Neural-network predictions for known or invented materials (not simulated directly):

Calculations on BaMg on amorphous Al2O3 with 4.5 O/nm² between them with ML-r²SCAN (remark: a learned potential made the glass; this method failed a lab check) yield a gate electrode EWF of 3.13 eV.